ML-r²SCAN+rVV10 gives trigonal SnPb2Br6 [No. 162] a ΔHf of -0.93 eV/atom.